Surrogate-model predictions for real and hypothetical materials (not calculations)

We ran ML-r2SCAN shifted to the HSE06 gap on indium tungsten oxide (In$_{6}$WO$_{12}$) (space group R$\bar{3}$) and found that its ordinary refractive index at 589 nm is 2.18.

We ran ML-r2SCAN shifted to the HSE06 gap on KNaGeF$_{6}$ (space group P312) and found that its ordinary refractive index at 589 nm is 1.36.